Estimates, from a fitted model

# ML-estimated characteristic Debye temperature [K]
SrFeAu 180
intermetallic Nb0.3Ru1.7 480
intermetallic TmInAg 230
Cu2CaS2O (Pmmn) 300
intermetallic Ca3Cu2Mg7 340
YAg2 250
YNiPt2 280
AlCuFe2S4 (aluminum copper iron sulfide) 320